Estimates, from a fitted model

# ML-estimated second-order elastic constant C44 [GPa]; ML-estimated heat of formation [eV/atom]; ML-estimated bulk modulus [GPa]
Tl2MoCl5.95F0.05: 11, -1.17, 19.6
ScSF: 43, -3.09, 78
ytterbium titanium sulfide Yb2Ti2S7: 32, -1.78, 75
LaRh: 26, -0.71, 79
Cr-Au compound CrAu2: 59, -0.08, 134
Fe-Ni compound Fe1.62Ni0.38: 110, 0.00, 141
sodium carbide NaC10: 26, 0.02, 103
(NH4)2PtBr4: 7.1, -0.49, 15.1